Predictions of a model fitted to DFT for possibly hypothetical materials (not calculations).

We ran ML-r2SCAN on As1 O9 P2 Y1 (space group P2₁/m, monoclinic) (temperature: 300 K) and found that its 100 × κC/(κP + κC) is 16.7.
When Br6 Ga1 Hf1 Na1 (space group P3̄1c, trigonal) (temperature: 300 K) is calculated with ML-r2SCAN+rVV10, the 100 × κC/(κP + κC) is 34.3.
When C8H4CuO4NiS4 (space group P42/mmc) (at 300 K) is calculated with ML-r2SCAN+rVV10, the 100 × κC/(κP + κC) is 21.3.
We ran ML-r2SCAN on Ag1 Al1 Mg2 S2 Te2 (space group C2/c, monoclinic) (temperature: 300 K) and found that its 100 × κC/(κP + κC) is 8.4.
When Al1 Ca2 In1 O5 (space group Cmc2₁, orthorhombic) (temperature: 300 K) is calculated with ML-r2SCAN, the 100 × κC/(κP + κC) is 9.7.
When Cl2 Se1 (space group P2₁2₁2₁, orthorhombic) (temperature: 300 K) is calculated with ML-r2SCAN, the 100 × κC/(κP + κC) is 24.8.
When Na8 Sb4 Ti1 (space group Fd3̄m, cubic) (temperature: 300 K) is calculated with ML-r2SCAN+rVV10, the 100 × κC/(κP + κC) is 17.8.
When F6 In1 Rh1 V1 (space group P312, trigonal) (temperature: 300 K) is calculated with ML-r2SCAN+U, the 100 × κC/(κP + κC) is 17.3.
When CsHgF3 (space group P63/mmc) (at 300 K) is calculated with ML-r2SCAN, the 100 × κC/(κP + κC) is 28.1.
When K5Tb4Si4O16F (space group I-4) (at 300 K) is calculated with ML-r2SCAN, the 100 × κC/(κP + κC) is 17.4.
We ran ML-r2SCAN on O4 Sc1 Ta1 (space group C2/m, monoclinic) (temperature: 300 K) and found that its 100 × κC/(κP + κC) is 3.7.
We ran ML-r2SCAN on F1 K1 La1 N1 S1 (space group Pmma, orthorhombic) (temperature: 300 K) and found that its 100 × κC/(κP + κC) is 12.7.
When H12 Na4 Pd3 Sb1 Ta1 (space group F4̄3m, cubic) (temperature: 300 K) is calculated with ML-r2SCAN, the 100 × κC/(κP + κC) is 23.2.
When Mg1 O4 Si1 Sr1 (space group Pnma, orthorhombic) (temperature: 300 K) is calculated with ML-r2SCAN, the 100 × κC/(κP + κC) is 12.0.
We ran ML-r2SCAN on SrFeO4 (space group I41/amd) (at 300 K) and found that its 100 × κC/(κP + κC) is 9.1.
We ran ML-r2SCAN on Ca1 Ga1 In1 S4 (space group Cmcm, orthorhombic) (temperature: 300 K) and found that its 100 × κC/(κP + κC) is 3.4.
When Cu1 Gd2 Rb1 S4 (space group Cmcm, orthorhombic) (temperature: 300 K) is calculated with ML-r2SCAN, the 100 × κC/(κP + κC) is 4.7.
When Ba6 O8 Pt1 (space group Fm3̄m, cubic) (temperature: 300 K) is calculated with ML-r2SCAN, the 100 × κC/(κP + κC) is 18.5.
When I1 S8 Sn2 Tb3 (space group C2/c, monoclinic) (temperature: 300 K) is calculated with ML-r2SCAN, the 100 × κC/(κP + κC) is 26.9.
We ran ML-r2SCAN on C1 Fr3 O8 Sb1 (space group Cm, monoclinic) (temperature: 300 K) and found that its 100 × κC/(κP + κC) is 28.7.
We ran ML-r2SCAN+rVV10 on Bi6 Ce2 Mn1 O3 Se10 (space group Pm, monoclinic) (temperature: 300 K) and found that its 100 × κC/(κP + κC) is 32.5.
When Al2 Ca1 Te4 (space group I4̄, tetragonal) (temperature: 300 K) is calculated with ML-r2SCAN+rVV10, the 100 × κC/(κP + κC) is 15.2.
We ran ML-r2SCAN on NdTeF (space group P4/nmm) (at 300 K) and found that its 100 × κC/(κP + κC) is 3.7.
We ran ML-r2SCAN on CsBa3CuIrO9 (space group Pnnm) (at 300 K) and found that its 100 × κC/(κP + κC) is 15.5.
When LiCu2GaS4 (space group I-42m) (at 300 K) is calculated with ML-r2SCAN, the 100 × κC/(κP + κC) is 1.5.
We ran ML-r2SCAN on Ca10 Ni1 S16 W1 (space group Pma2, orthorhombic) (temperature: 300 K) and found that its 100 × κC/(κP + κC) is 28.8.
We ran ML-r2SCAN on Ca1 N2 Ti1 (space group R3̄m, rhombohedral) (temperature: 300 K) and found that its 100 × κC/(κP + κC) is 11.6.
When Ca1 Ga2 P2 (space group P2/m, monoclinic) (temperature: 300 K) is calculated with ML-r2SCAN, the 100 × κC/(κP + κC) is 2.5.
We ran ML-r2SCAN on Ta2Be4Nb3Zn6N15 (space group C2) (at 300 K) and found that its 100 × κC/(κP + κC) is 2.9.
When C2 In1 N7 Sr6 (space group P2₁2₁2, orthorhombic) (temperature: 300 K) is calculated with ML-r2SCAN, the 100 × κC/(κP + κC) is 26.3.
We ran ML-r2SCAN+rVV10 on Ho1 K1 Mg1 Te3 (space group Cmcm, orthorhombic) (temperature: 300 K) and found that its 100 × κC/(κP + κC) is 7.4.